Surrogate-model predictions

- beta-Ga2O3 (C2/m), Se on O's site next to interstitial N: ML-estimated HSE06 hybrid DFT (remark: shallow levels aren't counted) E(0/1−) - E_VBM 2.77 eV
- wurtzite AlN (P63mc), Ca on Al's site next to I on N's site: surrogate HSE06 hybrid DFT binding energy of the complex (isolated defects minus complex) for neutral defects 4.33 eV
- zinc-blende GaP (F-43m), Li on Ga's site next to interstitial Cu: estimated HSE06 hybrid DFT binding energy of the complex (isolated defects minus complex) for Li_Ga (q = -2) + Cu_i (q = +1) → (Li_Ga-Cu_i) (q = -1) 1.37 eV
- wurtzite gallium nitride (P63mc, No. 186), As_N–Cu_i: ML-predicted HSE06 hybrid DFT binding energy of the complex (isolated defects minus complex) for As_N (q = 0) + Cu_i (q = +2) → (As_N-Cu_i) (q = +2) 0.38 eV
- zircon-type ZrSiO4, Sb_i migration, 1+ charge state: surrogate r2SCAN meta-GGA migration barrier 0.61 eV
- α-quartz silica, Cu_i–H_i: estimated HSE06 hybrid DFT (remark: shallow levels aren't counted) E(0/2−) - E_VBM 7.19 eV
- monoclinic ZrO2 (P21/c), interstitial Cr next to interstitial O: estimated HSE06 hybrid DFT binding energy of the complex (isolated defects minus complex) for Cr_i (q = -1) + O_i (q = -2) → (Cr_i-O_i) (q = -3) -0.05 eV
- baddeleyite-type hafnia, Be_Hf–Sr_Hf: ML-predicted HSE06 hybrid DFT (remark: shallow levels aren't counted) E_CBM - E(0/1−) 4.37 eV